Machine-learning estimates, not calculations

crystal  method  remark  work of separation [J/m²]
tetragonal Ta2Si(112) on top of fcc Co(111)  surrogate r²SCAN+rVV10  -  4.6
P63/mmc Ti3Al(0001) on R-3c InF3(0001)  surrogate r²SCAN+rVV10  this method failed a lab check: work of separation  3.1
Au(111) on NaF(110) (rock salt structure)  surrogate r²SCAN+rVV10  this method failed a lab check: a work of adhesion's change between two substrates  0.5
tetragonal Ta4N5(100) on top of cubic NaBr(110)  surrogate r²SCAN+rVV10  this method failed a lab check: work of separation  0.7
pyrochlore Bi2Ir2O7(111) on top of fcc Al(111)  surrogate r²SCAN+rVV10  -  3.1
orthorhombic Pd2B(110) on top of cubic BaMoO3(100)  surrogate r²SCAN+rVV10  -  1.6
MAX-phase Ti2GaN(0001) on top of hexagonal Tc(10-11)  surrogate r²SCAN+rVV10  -  5.9
Pbam Ca2SnO4(010) on R-3m MgAl2Se4(0001)  surrogate r²SCAN+rVV10  -  0.3
P63/mcm Sc5Si3(10-10) on Pnma SrNbO3(100)  surrogate r²SCAN+rVV10  -  2.2
orthorhombic Ru2Si(100) on top of fcc Ag(110)  surrogate r²SCAN+rVV10  -  3
cubic NdB6(111) on top of tetragonal NbAs(101)  surrogate r²SCAN+rVV10  -  1.8
hexagonal Co(0001) on top of tetragonal Ta2Se(001)  surrogate r²SCAN+rVV10  -  1.2
D0a TaNi3(001) on top of orthorhombic V2MoO8(010)  surrogate r²SCAN+rVV10  this method failed a lab check: work of separation  2.3
orthorhombic CrB(021) on top of cubic MgPd(100)  surrogate r²SCAN+rVV10  -  4.3
orthorhombic YGe3(001) on top of tetragonal SrAu2O4(100)  surrogate r²SCAN+rVV10  this method failed a lab check: work of separation  3.3
rhombohedral Ti5Al2C3(0001) on top of cubic YIr2(110)  surrogate r²SCAN+rVV10  -  4.8
cubic V3Sn(111) on top of cubic Cs2TeBr6(111)  surrogate r²SCAN+rVV10  this method failed a lab check: work of separation  1.2
orthorhombic Al2TiO5(010) on top of spinel ZnAl2S4(110)  surrogate r²SCAN+rVV10  -  0.8
P21/c La2Si2O7(011) on Fddd BaAu2P4(001)  surrogate r²SCAN+rVV10  -  0.5
hexagonal Ho(10-10) on top of A15 Nb3Au(100)  surrogate r²SCAN+rVV10  -  3.5
orthorhombic Nb2B3(010) on top of tetragonal AgAlS2(110)  surrogate r²SCAN+rVV10  this method failed a lab check: work of separation  2.2
orthorhombic HfSi2(001) on top of cubic NiAl(110)  surrogate r²SCAN+rVV10  -  2.8
I-42m Cu2ZnGeSe4(001) on Cmce Bi2TeO6(010)  surrogate r²SCAN+rVV10  -  0.8
hexagonal ScB2(11-20) on top of monoclinic Ag2ZnSiO4(010)  surrogate r²SCAN+rVV10  this method failed a lab check: work of separation  2.8
pyrochlore Bi2Ir2O7(110) on top of cubic Nb3Ge(110)  surrogate r²SCAN+rVV10  -  5.1
P42/mnm MoO2(101) on P-6m2 NbN(10-10)  surrogate r²SCAN+rVV10  -  2.2
Pnma Cr3C2(101) on P63/mmc Ru2B3(10-10)  surrogate r²SCAN+rVV10  -  5.1
Pm-3m ScAl3(111) on P63/mmc K3P(0001)  surrogate r²SCAN+rVV10  this method failed a lab check: work of separation  0.7
hexagonal Ru2B3(10-10) on top of tetragonal HfH2(101)  surrogate r²SCAN+rVV10  -  3.8
Heusler Co2FeSi(100) on top of orthorhombic SiS2(110)  surrogate r²SCAN+rVV10  this method failed a lab check: work of separation  0.7
P63mc GaN(0001)B on P-3m1 ZrSe2(0001)  surrogate r²SCAN+rVV10  -  0.5
cubic PdCu3(100) on top of tetragonal CuAu(001)  surrogate r²SCAN+rVV10  -  3.5